Rough figures, taken from calculations and perturbed at random

- HfO2 [Pca21], missing oxygen atom beside a titanium atom occupying a hafnium site: approximate HSE06 pair binding energy (Ti_Hf(-1) + v_O(+2) → Ti_Hf–v_O(+1)) 0.88 eV